ML-r2SCAN gives AgCo9Sn2 in P3m1 an ε″(633 nm) of 19.
ML-HSE06 + SOC predicts that Zn0.375Cd0.625Se/Cd0.1875Mg0.8125S0.125Se0.875 on InAs(001) has a predicted Eg(Zn0.375Cd0.625Se) of 1.4 eV.
ML-r2SCAN gives Co4Ge3Hf2LaZn in P-6m2 an avg. Im ε_inter for λ from 800 to 2500 nm of 30.
ML-HSE06 + SOC gives In0.125Al0.1875Ga0.6875As0.5Sb0.5/AlSb on In0.625Al0.375As(001) a predicted Eg(AlSb) of 1.1 eV.